Learned estimates of DFT results for materials that may not exist (not calculations):

crystal, symmetry, theory, remark, log-log slope of magnetic moment versus volume
rhombohedral Cu9Mn6NP2, R-3, ML-r2SCAN meta-GGA, -, 0.62
monoclinic Ca2FeIn2, C2/m, ML-r2SCAN meta-GGA, -, 0.38
SrCr3Ti4O12, Im-3, ML-r2SCAN+U, -, 0.19
triclinic CrF5Zn, P1, ML-r2SCAN+U, -, 0.03
orthorhombic GaMn2Ru3, Cmmm, ML-r2SCAN meta-GGA, -, 1.01
triclinic Al8Cu8F48MnV7, P-1, ML-r2SCAN+U, -, 0.03
GaCrS3, C2/c, ML-r2SCAN meta-GGA, -, 0.36
triclinic C10H8FeN8O2, P-1, ML-r2SCAN+rVV10, -, -0.01
triclinic Au2GeMoO6, P-1, ML-r2SCAN meta-GGA, -, 0.18
monoclinic AlFeGa10Ta4, P2/c, ML-r2SCAN meta-GGA, -, 1.93
GeV2W2O10, P-1, ML-r2SCAN+U, -, 0.26
rhombohedral MnRh4, R-3m, ML-r2SCAN meta-GGA, -, 0.92
triclinic CuGa2S3Se, P1, ML-r2SCAN meta-GGA, -, 0.88
tetragonal Mo4Ti3V, P4/mmm, ML-r2SCAN meta-GGA, -, 9.26
Sm3Hf6Fe2Co11, P21/m, ML-r2SCAN meta-GGA, 4f moments left out, 1.22
monoclinic NiO5Zn4, Cm, ML-r2SCAN+U, -, 0.06
orthorhombic B4Ca2Co3Rh2, Fmmm, ML-r2SCAN meta-GGA, -, 4.53
triclinic AsEuH8O9Se8, P-1, ML-r2SCAN+rVV10, -, 0.03
monoclinic InNiSr4, C2/c, ML-r2SCAN meta-GGA, -, 1.50
orthorhombic AlGa7Mg8Mn8, Pnnm, ML-r2SCAN meta-GGA, -, 0.65
cubic Ni2W, Fm-3m, ML-r2SCAN meta-GGA, -, 5.17
orthorhombic NiSi2Sr, Cmcm, ML-r2SCAN meta-GGA, -, 2.52
tetragonal Al2IrPtRh2Ti2, P-4m2, ML-r2SCAN meta-GGA, -, 3.69
Ba2LiCu4O8, Ama2, ML-r2SCAN meta-GGA, -, 0.15